Estimates, from a fitted model

For each compound: ML-estimated shear modulus [gigapascals]; ML-estimated formation enthalpy [eV/atom]
MgMn2 | 50, 0.00
Mg0.92Li0.08 | 19.5, -0.02
As1 Cs3 O11 Ta2 | 23.5, -2.31
H3 In1 O6 Si3 | 16.3, -2.01
Br11 Na3 Si2 | 5.5, -1.32
Al2 O7 Pr2 Sr1 | 106, -3.60
FeAlGe2 | 60, -0.17
Tb0.96Sr0.04 | 21.0, -0.04